Estimates for ideal, clean interfaces

We ran estimated r2SCAN+rVV10 on Hf5Si3(10-10) on BiInO3(110) (remark: this method failed a lab check: work of separation) and found that its work of separation (WoS) is 3.05 J/m².
When tetragonal zirconia-type HfO2(001) with a K(110) overlayer is calculated with estimated r2SCAN+rVV10 (remark: this method failed a lab check: a work of adhesion's change between two substrates), the interfacial cleavage energy is 0.76 J/m².
We ran estimated r2SCAN+rVV10 on Pt(111) on K2S3(100) (remark: this method failed a lab check: work of separation) and found that its work of separation (WoS) is 1.52 J/m².
When P42/mnm MgF2(110) on I41/amd HfSiO4(101) is calculated with estimated r2SCAN+rVV10, the work of separation (WoS) is 0.77 J/m².
We ran estimated r2SCAN+rVV10 on Mg4Nb2O9(0001) on Ag2BaS2(0001) and found that its work of separation (WoS) is 0.94 J/m².
We ran estimated r2SCAN+rVV10 on SrS(100) on Ba2ZnAs2(010) and found that its work of separation (WoS) is 0.44 J/m².
We ran estimated r2SCAN+rVV10 on Fm-3m Pb(111) on Pnma IrGe(011) and found that its work of separation (WoS) is 1.63 J/m².
When Y2BiO2(001) on Ag3Sn(100) is calculated with estimated r2SCAN+rVV10, the work of separation (WoS) is 2.1 J/m².